crystal; symmetry; functional; result
InTiF6; P-1, no. 2; ML-HSE06; electronic permittivity 2.22
Ca2GeO4; Cmc21; ML-r2SCAN; electronic permittivity by r2SCAN 3.62
Sr4Te3S; P31c; ML-HSE06; electronic permittivity 4.88
AgNbO3; P4/mbm, no. 127; ML-HSE06; electronic permittivity 6.03
Mg8Al4Zn3Hg3Te20; P2_1, no. 4; ML-r2SCAN; electronic permittivity 6.68
CaRu2O5; Pbam, no. 55; ML-r²SCANh; electronic permittivity 7.34
MnLa2O4; Fd-3m, no. 227; ML-HSE06; electronic permittivity 3.82
BaVNi2PO8; P1, no. 1; ML-r²SCAN+U and HSE06; electronic permittivity 3.49
TlPbCuSiO4; C2; ML-r²SCAN+U and HSE06; electronic permittivity 4.30
CeTi7O16; P-1; ML-HSE06; electronic permittivity 5.59
TlEuPS4; Pnma, no. 62; ML-HSE06; electronic permittivity 5.08
BeMgSn2As4; I-42m, no. 121; ML-r2SCAN; electronic permittivity 11.4
TeAsBrS2; P2_1, no. 4; ML-r2SCAN; electronic permittivity by r2SCAN 7.08
Ca3Al2O6; Pmmm, no. 47; ML-HSE06; electronic permittivity 3.19
NaAuSe2; P21/c; ML-r2SCAN; electronic permittivity by r2SCAN 9.1
Sr3Mo2O9; R-3c, no. 167; ML-r²SCAN+U; electronic permittivity 4.05
Sr4Tb2Hf2Zr4Se2O17; P1, no. 1; ML-r2SCAN; electronic permittivity by r2SCAN 4.61
BaMnSnBN3O3; R-3, no. 148; ML-r²SCANh; electronic permittivity 4.73
RbTaNb2O5F6; C2/c, no. 15; ML-r²SCANh; electronic permittivity 3.06
BaAg2Hg2O4; P4/nbm, no. 125; ML-HSE06; electronic permittivity 4.71
Na2IrP2S6; P2_1/c, no. 14; ML-HSE06; electronic permittivity 4.93
hexagonal tungsten bronze-type AlF3; -; ML-r2SCAN; electronic permittivity 1.86
GaSBr; P4/nmm; ML-r2SCAN; electronic permittivity 4.19
Bi2HgS4; C2/m, no. 12; ML-r2SCAN; electronic permittivity by r2SCAN 9.8